Machine-learning estimates, not calculations

Task: estimate the surrogate r2SCAN+rVV10 result for Ti5Te4 (100)/YB2 (10-10).
Answer: work of interfacial separation 1.7 J/m2